# ML estimates for possibly hypothetical materials

We ran ML-r2SCAN+rVV10 on monolayer SnSe2 on TiTe2 and found that its rigid work of separation is 0.25 J/m^2.
When hafnium nitride (100)/1L-WSSe (Se side down) is calculated with ML-r2SCAN+rVV10, the rigid work of separation is 0.98 J/m^2.
We ran ML-r2SCAN+rVV10 on purple plague (111)/1L-α-In₂Se₃ (tetrahedral indium down) and found that its rigid work of separation is 0.49 J/m^2.
We ran ML-r2SCAN+rVV10 on silver(110)/1L-Bi₂Se₃ and found that its rigid work of separation is 0.84 J/m^2.
When vanadium disulfide/1L-GaSe is calculated with ML-r2SCAN+rVV10, the rigid work of separation is 0.27 J/m^2.
We ran ML-r2SCAN+rVV10 on monolayer BiOBr on Bi(01-12) and found that its rigid work of separation is 0.25 J/m^2.
We ran ML-r2SCAN+rVV10 on monolayer ZrS3 on TiSe2 and found that its rigid work of separation is 0.28 J/m^2.
When gold(111)/1L-WSi₂N₄ is calculated with ML-r2SCAN+rVV10, the rigid work of separation is 0.49 J/m^2.
We ran ML-r2SCAN+rVV10 on tantalum disulfide/1L-SnSe₂ and found that its rigid work of separation is 0.25 J/m^2.
We ran ML-r2SCAN+rVV10 on arsenic(011̄2)/1L-SnO and found that its rigid work of separation is 0.28 J/m^2.
When AuIn₂(111)/1L-ZrSe₃ is calculated with ML-r2SCAN+rVV10, the rigid work of separation is 0.88 J/m^2.
We ran ML-r2SCAN+rVV10 on antimony(011̄2)/1L-PtTe₂ and found that its rigid work of separation is 0.41 J/m^2.
We ran ML-r2SCAN+rVV10 on monolayer GaTe on TiN(100) and found that its rigid work of separation is 0.53 J/m^2.
When tungsten disilicide (110)/1L-Bi₂Te₃ is calculated with ML-r2SCAN+rVV10, the rigid work of separation is 1.29 J/m^2.
When zirconium silicon telluride/1L-GaS is calculated with ML-r2SCAN+rVV10, the rigid work of separation is 0.24 J/m^2.
We ran ML-r2SCAN+rVV10 on titanium ditelluride/1L-arsenene and found that its rigid work of separation is 0.25 J/m^2.
We ran ML-r2SCAN+rVV10 on monolayer WSSe (Se side down) on HfSiS and found that its rigid work of separation is 0.30 J/m^2.
When niobium disulfide/1L-HfSe₂ is calculated with ML-r2SCAN+rVV10, the rigid work of separation is 0.27 J/m^2.
When nickel disilicide (110)/1L-PdS₂ is calculated with ML-r2SCAN+rVV10, the rigid work of separation is 0.71 J/m^2.
We ran ML-r2SCAN+rVV10 on niobium(110)/1L-MoS₂ and found that its rigid work of separation is 2.29 J/m^2.
When tantalum nitride (100)/1L-GaTe is calculated with ML-r2SCAN+rVV10, the rigid work of separation is 1.34 J/m^2.
When monolayer GaS on VTe2 is calculated with ML-r2SCAN+rVV10, the rigid work of separation is 0.25 J/m^2.
We ran ML-r2SCAN+rVV10 on PtTe/1L-SnSe and found that its rigid work of separation is 0.42 J/m^2.
We ran ML-r2SCAN+rVV10 on hafnium nitride (100)/1L-MoSSe (Se side down) and found that its rigid work of separation is 1.19 J/m^2.